Machine-learning estimates, not calculations

ceria (CeO2) (Fm-3m), Se on O's site next to Te on O's site | surrogate HSE06 | E_bind for Se_O^{2+} + Te_O^{2+} → (Se_O–Te_O)^{4+} (energy cost of separating the pair) 0.83 eV
2H-MoS2 (P63/mmc), Li_i–Na_i pair | ML-HSE06 | E_bind for Li_i^{+} + Na_i^{+} → (Li_i–Na_i)^{2+} (energy cost of separating the pair) -0.35 eV
β-Ga2O3, Zr_Ga–Li_i pair | ML-predicted HSE06 | E_bind for neutral defects (energy cost of separating the pair) -0.39 eV
beta-SiC, O_Si–F_i pair | ML-HSE06 | E_bind for O_Si^{+} + F_i^{-} → (O_Si–F_i)^{0} (energy cost of separating the pair) 2.53 eV
HfO2 (Pca21), Cu on Hf's site next to La on Hf's site | ML-HSE06 | E_bind for Cu_Hf^{3-} + La_Hf^{-} → (Cu_Hf–La_Hf)^{4-} (energy cost of separating the pair) -0.04 eV
zinc-blende GaSb (F-43m), Y_Ga–v_Sb pair | ML-predicted HSE06 | E_bind for neutral defects (energy cost of separating the pair) 0.81 eV
monoclinic ZrO2, K_Zr–K_Zr pair | ML-predicted HSE06 | E_bind for K_Zr^{3-} + K_Zr^{3-} → (K_Zr–K_Zr)^{6-} (energy cost of separating the pair) -0.98 eV
cubic Y2O3, Hf_Y–La_Y pair | ML-predicted HSE06 | E_bind for Fermi energy at the conduction band edge (energy cost of separating the pair) 0.12 eV
diamond cubic Si (Fd-3m), Ag_Si–Al_Si pair | surrogate HSE06 | E_bind for Ag_Si^{0} + Al_Si^{-} → (Ag_Si–Al_Si)^{-} (energy cost of separating the pair) 0.75 eV
cubic Sc2O3 (Ia-3), B on Sc's site next to Mg on Sc's site | ML-predicted HSE06 | E_bind for neutral defects (energy cost of separating the pair) 0.63 eV
HfZrO4 (Pc), In_Zr–Si_Hf pair, an ordered alloy | ML-HSE06 | E_bind for In_Zr^{-} + Si_Hf^{+} → (In_Zr–Si_Hf)^{0} (energy cost of separating the pair) 0.44 eV
beta-Si3N4 (P63/m), O_N–Y_Si pair | ML-HSE06 | E_bind for O_N^{+} + Y_Si^{0} → (O_N–Y_Si)^{+} (energy cost of separating the pair) 1.26 eV
HfSiO4 (I41/amd), Sr on Si's site next to interstitial C | surrogate HSE06 | E_bind for Sr_Si^{-} + C_i^{4+} → (Sr_Si–C_i)^{3+} (energy cost of separating the pair) 3.3 eV
cubic diamond (C), As_C–Bi_C pair | estimated HSE06 | E_bind for Fermi energy at the valence band edge (energy cost of separating the pair) -3.13 eV
zinc-blende GaAs (F-43m), Cu on Ga's site next to Mg on Ga's site | estimated HSE06 | E_bind for Fermi energy at mid-gap (energy cost of separating the pair) -0.36 eV
cubic In2O3, Na_In–v_In pair | ML-estimated HSE06 | E_bind for Na_In^{2-} + v_In^{0} → (Na_In–v_In)^{2-} (energy cost of separating the pair) 0.71 eV
h-BN (P63/mmc), Sb on B's site next to interstitial vanadium (V, which isn't a vacancy) | estimated HSE06 | E_bind for Fermi energy at the valence band edge (energy cost of separating the pair) -1.89 eV
θ-Al2O3 (C2/m), S on O's site next to interstitial F | ML-predicted HSE06 | E_bind for S_O^{+} + F_i^{0} → (S_O–F_i)^{+} (energy cost of separating the pair) 2.76 eV
alpha-quartz SiO2, P_Si–Na_i pair | surrogate HSE06 | E_bind for P_Si^{-} + Na_i^{+} → (P_Si–Na_i)^{0} (energy cost of separating the pair) 1.98 eV
wurtzite AlN, As_N–Sr_Al pair | ML-estimated HSE06 | E_bind for As_N^{+} + Sr_Al^{-} → (As_N–Sr_Al)^{0} (energy cost of separating the pair) 0.95 eV
wurtzite GaN (P63mc), Mg_Ga–H_i pair | ML-estimated HSE06 | E_bind for Mg_Ga^{-} + H_i^{+} → (Mg_Ga–H_i)^{0} (energy cost of separating the pair) 1.12 eV
alpha-Ge, B_Ge–Cu_i pair | estimated HSE06 | E_bind for Fermi energy at the conduction band edge (energy cost of separating the pair) 0.39 eV
InGaZnO4 (P2/m), Mg_In–Sc_Ga pair, an ordered alloy | surrogate HSE06 | E_bind for neutral defects (energy cost of separating the pair) 0.04 eV
tetragonal GeO2, Mn_Ge–v_Ge pair | ML-estimated HSE06 | E_bind for Mn_Ge^{0} + v_Ge^{-} → (Mn_Ge–v_Ge)^{-} (energy cost of separating the pair) 1.51 eV